Estimated by a model fitted to DFT

- zinc-blende ZnTe, substitutional carbon on the zinc sublattice next to magnesium replacing a zinc atom: ML-estimated HSE06 (remark: shallow levels aren't counted) transition level above valence band (+2/0) 0.78 eV
- C in Fd-3m, Bi hopping via vacancies, diamond-cubic, on C's site, paired with a vacancy of C, charge -2: surrogate r2SCAN migration barrier 9.48 eV
- cuprite Cu2O, +3 state of As in interstitial configuration: ML-predicted HSE06 diffusion barrier 0.83 eV
- wurtzite GaN, Mg_Ga-Y_Ga pair: surrogate HSE06 binding energy with pair and constituents neutral 0.08 eV
- WS2 in P63/mmc, As_int^0, bulk 2H: surrogate r2SCAN kinetic barrier to long-range diffusion 0.67 eV
- Ti in P63/mmc, vacancy-mediated As_Ti (V_Ti partner), hcp: surrogate r2SCAN activation energy for migration 1 eV
- TiO2 in P42/mnm, Y on the Ti site paired with a Ti vacancy [-5], rutile: surrogate HSE06 migration barrier 1.96 eV
- hexagonal La2O3 in P-3m1, complex of the Nb-on-La substitution and one C atom in an interstitial position at nearest-neighbour separation: surrogate HSE06 binding energy (positive if they attract) (Fermi level at mid-gap) 0.36 eV
- wurtzite BeO in P63mc, complex of N at a site normally held by O and P substituting for Be at nearest-neighbour separation: surrogate HSE06 reaction energy gain for N_O(-1) + P_Be(-3) → N_O–P_Be(-4) -0.83 eV
- Hf0.5Zr0.5O2 in hafnia's polar orthorhombic form, with Hf and Zr in alternate (001) planes, C on O's site next to Cu on Hf's site: ML-estimated HSE06 binding energy (positive if they attract) (C_O(+3) + Cu_Hf(-3) → C_O–Cu_Hf(0)) 3.56 eV
- LaAlO3 in R-3c, interstitial Ta in the +1 charge state, rhombohedral: ML-predicted HSE06 diffusion barrier 1.58 eV
- BAs in F-43m, Sr migration by the vacancy mechanism, zinc-blende, on B's site, paired with a vacancy of B, charge +2: estimated r2SCAN energy barrier for diffusion (excluding formation) 3.6 eV
- zinc-blende CdTe, Ge_Cd substitutional defect immediately neighbouring the Na_Cd substitutional defect: ML-HSE06 binding energy (positive if they attract) (between neutral defects) 1.01 eV
- baddeleyite (ZrO2), nearest-neighbor pair of a potassium atom at an interstitial site and boron substituting for zirconium: surrogate HSE06 energy released by the reaction B_Zr(-2) + K_i(0) → B_Zr–K_i(-2) 1.77 eV
- 2H-WSe2, Ga on the Se sublattice in the first coordination shell of one Ti atom in place of a host W atom: surrogate HSE06 (remark: shallow levels aren't counted) energy of the -1/-2 transition below the conduction band bottom 0.1 eV
- ZnO in P63mc, interstitial Fe atoms in the +3 charge state, wurtzite: estimated r2SCAN diffusion barrier 0.81 eV
- corundum (Al2O3), complex of Li substituting for Al and the Ti-on-Al substitution at nearest-neighbour separation: ML-HSE06 pair binding energy at total charge -1 1.31 eV
- 4H-SiC, Ge-on-Si substitution and an extra Na atom between lattice sites side by side: ML-predicted HSE06 binding energy (attraction positive) for Ge_Si(0) + Na_i(+1) → Ge_Si–Na_i(+1) 0.09 eV
- rutile SnO2 in P42/mnm, substitutional Zr on the Sn site and N occupying one O site side by side: ML-HSE06 energy gain upon N_O(+3) + Zr_Sn(0) → N_O–Zr_Sn(+3) 0.52 eV
- α-quartz SiO2, Hf substituting for Si directly beside Nb occupying one Si site: surrogate HSE06 (remark: shallow levels aren't counted) charge transition level (+1/0) below the conduction band minimum 3.32 eV
- diamond cubic Si, Ni interstitial and the Pt-on-Si substitution on neighbouring sites: estimated HSE06 (remark: shallow levels aren't counted) ε(+1/0) measured down from the conduction band edge 0.89 eV
- wurtzite AlN in P63mc, complex of an O_N substitution and antimony in place of one aluminum atom: ML-predicted HSE06 (remark: shallow levels aren't counted) transition level above valence band (-1/-3) 5.56 eV
- MgO in Fm-3m, interstitial P diffusion, rock-salt, charge +1: ML-r2SCAN energy barrier for diffusion (excluding formation) 1.24 eV
- bixbyite In2O3 in Ia-3, S occupying one O site paired with one W atom in place of a host In atom at nearest-neighbour distance: estimated HSE06 binding energy of the pair in charge state +7 -3.09 eV
- rutile GeO2, As on the Ge site next to C at an O site: ML-HSE06 (remark: shallow levels aren't counted) thermodynamic charge transition level (+7/+5) from the valence band 0.19 eV
- h-BN in P63/mmc, 1NN complex of an extra F atom between lattice sites with the Cr interstitial: surrogate HSE06 (remark: shallow levels aren't counted) ε(+1/0) − E_V 2.98 eV
- bulk 2H-MoS2, P occupying one S site next to Sc on the Mo sublattice: surrogate HSE06 complex binding energy, P_S(-1) + Sc_Mo(-2) → P_S–Sc_Mo(-3) -0.98 eV
- HfO2 in Pca21, nearest-neighbour pair of one Be atom in an interstitial position and W substituting for Hf: ML-HSE06 binding energy, neutral complex from neutral partners 0.64 eV
- bixbyite Y2O3, diffusing I interstitials with charge +1: estimated HSE06 long-range migration barrier 1.4 eV
- β-Si3N4, first-neighbour pair formed by the N vacancy and Be on the Si sublattice: estimated HSE06 (remark: shallow levels aren't counted) position of the -2/-3 level above the VBM 5.07 eV
- tetragonal SrTiO3 in I4/mcm, Na_Sr substitutional defect and C substituting for Sr side by side: ML-estimated HSE06 complex binding energy for total charge -3 -0.11 eV
- monoclinic Ga2O3, single Br atom replacing O in the first coordination shell of F at a site normally held by O: surrogate HSE06 binding energy of the neutral pair -0.25 eV